Surrogate-model predictions

- P4/nmm ZrS (001) on P4$_{2}$/nmc HfO$_{2}$ (101): ML-r2SCAN+rVV10 (remark: this method failed a lab check: work of separation) separation work 0.85 J/m2
- Pm$\bar{3}$m ScPd$_{3}$ (110) on P$\bar{6}$m2 WC (10$\bar{1}$0): ML-r2SCAN+rVV10 separation work 3.62 J/m2
- Fd-3m LiGa(111) on R-3 MgTiO3(0001): ML-r2SCAN+rVV10 (remark: this method failed a lab check: work of separation) separation work 1.4 J/m2
- P4/mmm TiAl (110) on Ama2 Sr$_{2}$SnS$_{4}$ (010): ML-r2SCAN+rVV10 (remark: this method failed a lab check: work of separation) separation work 1.62 J/m2
- Fm$\bar{3}$m ScSb (100) on R$\bar{3}$m MoB$_{2}$ (10$\bar{1}$1): ML-r2SCAN+rVV10 separation work 2.58 J/m2
- P2$_{1}$/m HfTe$_{3}$ (001) on P2$_{1}$/c Pb$_{2}$O$_{3}$ (100): ML-r2SCAN+rVV10 (remark: this method failed a lab check: work of separation) separation work 0.37 J/m2
- R-3m NaInSe2(11-20) on R3m MoS2(0001): ML-r2SCAN+rVV10 separation work 0.27 J/m2
- P6$_{4}$22 TaSi$_{2}$ (0001) on I4/mmm Sr$_{4}$As$_{2}$O (101): ML-r2SCAN+rVV10 (remark: this method failed a lab check: work of separation) separation work 1.39 J/m2
- P6$_{3}$/mmc RhTe (10$\bar{1}$1) on I4$_{1}$md NbAs (101): ML-r2SCAN+rVV10 separation work 2.25 J/m2
- Cmcm SrSn (111) on Im$\bar{3}$m W (111): ML-r2SCAN+rVV10 separation work 2.21 J/m2
- P6$_{3}$/mmc AuSn (0001) on Pnma BaCu$_{2}$Se$_{2}$ (101): ML-r2SCAN+rVV10 (remark: this method failed a lab check: work of separation) separation work 1.29 J/m2
- Pm$\bar{3}$m LuMg (100) on Pm$\bar{3}$m SrHg (100): ML-r2SCAN+rVV10 separation work 2.24 J/m2